Rough figures, taken from calculations and perturbed at random.

Going by approximate HSE, the donor level (+/0) below Ec for a complex of silicon substituting for hafnium and scandium substituting for hafnium in monoclinic hafnium oxide (remark: the host may rearrange around Sc_Hf–Si_Hf(+1)) should be 5.08 eV.
If you need the triple donor level (3+/2+) below Ec for a complex of nitrogen substituting for oxygen and germanium substituting for lanthanum in hexagonal lanthanum oxide, approximate HSE gives 3.87 eV.
Approximate HSE double donor level (2+/+) below Ec for a complex of a hydrogen interstitial defect and an aluminum vacancy in α-alumina (remark: the host may rearrange around v_Al–H_i(+2); the host may rearrange around v_Al–H_i(+1)): 7.55 eV.
What does approximate HSE give for the double donor level (2+/+) below Ec of a complex of silicon substituting for hafnium and indium substituting for hafnium in m-hafnium oxide (remark: the host may rearrange around In_Hf–Si_Hf(+1); the host may rearrange around In_Hf–Si_Hf(+2))? about 5.5 eV.
With the approximate HSE functional, the transition level (3+/+) below Ec for a complex of a hydrogen interstitial defect and an oxygen vacancy in magnesium oxide (MgO) (Fm-3m, no. 225) (remark: the atom fills the vacancy) works out to about 5.99 eV.
For Hf vacancy in monoclinic HfO2 (P21/c) (remark: the host may rearrange around v_Hf(-1); v_Hf(-4) may not be converged), we find the approximate HSE transition level (-/4-) below Ec to be about 3.3 eV.
For manganese substituting for aluminum in w-aluminum nitride, the approximate HSE double donor level (2+/+) below Ec is about 5.0 eV.
In approximate HSE, the acceptor level (0/-) below Ec associated with a complex of lithium substituting for gallium and germanium substituting for gallium in hexagonal gallium nitride is about 2.12 eV.
Applied to a complex of a silicon-on-carbon antisite and fluorine substituting for carbon in 4H-silicon carbide (P6₃mc, no. 186), approximate HSE gives the acceptor level (0/-) below Ec as about 0.25 eV.
The approximate HSE data give the donor level (+/0) below Ec for a complex of a nitrogen vacancy and oxygen substituting for nitrogen in wurtzite gallium nitride as about 0.8 eV.
